A neutral vacancy on the tungsten sublattice (V$_{\mathrm{W}}$) in TaW$_3$ in #71 (W-rich) was studied in ML-r²SCAN, where its change in net magnetic moment equals 0.00 Bohr magnetons.
Within ML-r²SCAN, a neutral Pd vacancy in VPdAu in C2 (Pd-rich) is found to have a change in net magnetic moment of 0.24 Bohr magnetons.
Within ML-r²SCAN, a neutral vacancy on the hafnium sublattice (V$_{\mathrm{Hf}}$) in Hf$_4$CrN$_4$ in #87 (Hf-rich) is found to have a change in net magnetic moment of 0.10 Bohr magnetons.
Within ML-r²SCAN, a neutral vacancy on the lanthanum sublattice (V$_{\mathrm{La}}$) in LaPdZn$_3$ in #107 (La-rich) is found to have a change in net magnetic moment of 0.00 Bohr magnetons.
Within ML-r²SCAN, a neutral vacancy on the niobium sublattice (V$_{\mathrm{Nb}}$) in AgTiNbO$_5$ in #36 (Nb-rich) is found to have a change in net magnetic moment of 1.55 Bohr magnetons.
A neutral vacancy on the vanadium sublattice (v$_{\mathrm{V}}$) in CdV$_2$Te$_4$ in #12 (V-rich) was studied in ML-r²SCAN, where its change in net magnetic moment equals -3.59 Bohr magnetons.
A neutral Zn vacancy in Sr2ZnO3 in C2/c (Zn-rich) was studied in ML-r²SCAN, where its change in net magnetic moment equals 1.02 Bohr magnetons.
Within ML-r²SCAN, a neutral vacancy on the tin sublattice (V$_{\mathrm{Sn}}$) in pyrochlore Er$_2$Sn$_2$O$_7$ (Sn-rich) (remark: 4f moments left out) is found to have a change in net magnetic moment of 0.03 Bohr magnetons.
A neutral vacancy on the cobalt sublattice (V$_{\mathrm{Co}}$) in Ba$_2$CoTe$_3$ in #62 (Co-rich) was studied in ML-r²SCAN+rVV10, where its change in net magnetic moment equals 2.68 Bohr magnetons.
Within ML-r²SCAN, a neutral vacancy on the oxygen sublattice (V$_{\mathrm{O}}$) in GeAs$_2$O$_6$ in #9 (O-rich) is found to have a change in net magnetic moment of -0.01 Bohr magnetons.
Within ML-r²SCAN, a neutral vacancy on the oxygen sublattice (V$_{\mathrm{O}}$) in BiTaO$_4$ in #2 (O-rich) is found to have a change in net magnetic moment of 0.00 Bohr magnetons.
Within ML-r²SCAN, a neutral Ir vacancy in La2IrRh3Ge4 in P-4m2 (Ir-rich) is found to have a change in net magnetic moment of 0.00 Bohr magnetons.
Within ML-r²SCAN, a neutral vacancy on the oxygen sublattice (V$_{\mathrm{O}}$) in Sc$_2$O$_3$ in #12 (O-rich) is found to have a change in net magnetic moment of 0.00 Bohr magnetons.
Within ML-r²SCAN, a neutral vacancy on the strontium sublattice (V$_{\mathrm{Sr}}$) in SrBe$_6$ in #221 (Sr-rich) is found to have a change in net magnetic moment of 0.00 Bohr magnetons.
A neutral vacancy on the tellurium sublattice (V$_{\mathrm{Te}}$) in 1T-PtTe$_2$ (Te-rich) was studied in ML-r²SCAN+rVV10, where its change in net magnetic moment equals 0.00 Bohr magnetons.
Within ML-r²SCAN, a neutral Sr vacancy in SrPdIn3 in I4mm (Sr-rich) is found to have a change in net magnetic moment of 0.00 Bohr magnetons.